Approximate values: calculated results with some random noise added.

Density functional theory with approximate r²SCAN+rVV10 with HSE06 band edges puts the valence band offset of PtSeTe with respect to GaSe for monolayer GaSe stacked on monolayer PtSeTe (remark: this method failed a lab check: barrier for holes) at 1.47 eV.
The entry for a Cu_Ga-Be_Ga pair in zinc-blende gallium(III) arsenide (No. 216) records the approximate r²SCAN pairing energy (> 0 is attractive) for Be_Ga′ + Cu_Ga′ -> (Be_Ga-Cu_Ga)′′ as about -0.58 eV.
For the conduction band offset of HfNI with respect to PtSTe for monolayer HfNI stacked on monolayer PtSTe, the approximate r²SCAN+rVV10 with HSE06 band edges value is about -0.04 eV.
According to approximate r²SCAN+rVV10 with HSE06 band edges, the valence band offset of HfO2 with respect to Ta2O5 for Pca21 HfO2(210) on C2/c Ta2O5(100) equals about 0.53 eV.
In the approximate HSE description of a P_Si-O_N pair in beta-trisilicon tetranitride (remark: the host may rearrange around O_N(0)), the pairing energy (> 0 is attractive) for neutral defects is 3.96 eV.
With approximate dielectric-dependent hybrid + spin-orbit coupling, the valence band offset of KNb0.5Sb0.5O3 with respect to AgTaO3 for the junction between KNb0.5Sb0.5O3 and AgTaO3, coherently strained to (001)-oriented LSAT is -1.27 eV.
The approximate r²SCAN with HSE06 band edges number for the φBn of a LaTe/4H-SiC(000-1) Schottky junction (remark: this method failed its lab check) is 2.4 eV.
Checked the approximate HSE E_seg (from bulk Ge) for substitutional C on the Ge site at the GaAs/Ge(001) interface (impurity sheet density 1.55×10¹⁴ cm⁻²) and got about -0.40 eV.
The approximate HSE06 + spin-orbit coupling data give the ΦBn shift for a-Ti0.33Si0.67/Si interface model 4 with B_Si in plane 5 (site 4, 4 Si in the first shell) as 1.21 eV.
The approximate HSE data give the metastable E_CBM - E(2+/1+) for an In_Cd-Ga_Cd pair in zinc-blende cadmium(II) telluride as about 0.49 eV.
Approximate HSE06 + spin-orbit coupling puts the valence band offset of In0.4375Al0.375Ga0.1875P with respect to GaAs for the junction between In0.4375Al0.375Ga0.1875P and GaAs, coherently strained to (001)-oriented GaAs at about -1.0 eV.
